{"formula": "NiAg3Si4", "sg": "P2_1/m, #11", "case": "neutral Ni vacancy defect (Vac_Ni), Ni-rich", "xc": "ML-DFT-r2SCAN", "formation energy [eV]": 1.81}
{"formula": "Ta3Zn3N", "sg": "Fd-3m, #227", "case": "neutral Zn vacancy defect (Vac_Zn), Zn-rich", "xc": "ML-DFT-r2SCAN", "formation energy [eV]": 1.85}
{"formula": "copper germanate (CuGeO3)", "sg": "R-3, #148", "case": "neutral Ge vacancy defect (Vac_Ge), Ge-rich", "xc": "ML-DFT-r2SCAN", "formation energy [eV]": 9.30}
{"formula": "Y5Si3", "sg": "P63/mcm", "case": "neutral Y vacancy, Y-rich", "xc": "ML-DFT-r2SCAN", "formation energy [eV]": 2.34}